Estimates, from a fitted model

Columns: ML-estimated bandgap [eV]; ML-estimated bulk modulus [gigapascals]; ML-estimated shear modulus [GPa]; ML-estimated thermal conductivity [W m⁻¹ K⁻¹]
Y2SrBa3Sb2O12: 4.34, 142, 79, 2.5
In2Co2Se2O9: 3.12, 75, 33.1, 2.6
Ta3Mg2RbO10: 4.10, 103, 62, 1.9
Tl2Fe2Se3O12: 2.39, 43.8, 20.1, 1.9
Ga1.89Cu0.11O3: 4.14, 188, 76, 9
K2CdSbS4H: 2.67, 18.3, 9.6, 0.71
ZrS1.84Se0.16: 1.58, 40.0, 25.9, 4.7
Pb2RbF5: 5.25, 28.6, 15.8, 0.71
NiCdGeS4 (space group Ama2, no. 40): 1.75, 50.0, 23.7, 1.6
Ag7As3S11: 1.79, 40.7, 12.6, 0.31
Br4Cs19Cu7H19O4Se19: 2.35, 16.7, 7.4, 0.56
ZrBr2.92F0.08: 1.00, 16.1, 9.2, 1.0
Cr0.1In1.9Se3: 1.57, 34.2, 14.6, 1.2
Mg3Hf3NaF20: 9.95, 59, 34.3, 2.7
BTa7O19: 4.11, 192, 61, 2.6
LiMnB3S6: 2.81, 43.5, 22.1, 3.2
AlSmS3: 2.76, 84, 40.4, 1.3
Ba0.4Mg0.6O: 5.61, 104, 60, 3.7
Mo2SeBr2: 1.56, 24.7, 12.5, 1.7
InAl2N3: 3.52, 176, 98, 20
Br6Pb4Se0.6Te0.4: 2.44, 22.4, 9.7, 0.32
Ni0.05Cr0.95Si2: 0.40, 170, 148, 9
Cd0.9Ni0.1InBr3: 2.57, 19.4, 8.9, 0.43
Ta1.9CoSb0.1O6: 3.18, 208, 89, 3.5
Cd0.85Mn0.15Al2S4 (space group Fd-3m, no. 227): 3.18, 85, 32.4, 2.6
ZrMn2O3.9Se0.1 (space group P4322): 3.32, 138, 56, 3.0
Cu2Rb2Se4Ti: 1.80, 30.2, 17.2, 1.0
Hg4As2Cl3: 1.71, 30.3, 11.8, 0.58
BeCu2GeS4: 2.47, 95, 42.5, 3.9
Ga2Na2S6Si: 3.64, 29.2, 14.5, 1.4
GaAs0.79Sb0.21: 0.95, 69, 42.6, 12
Sr5CaMoIr2O13: 0.65, 126, 47.6, 1.6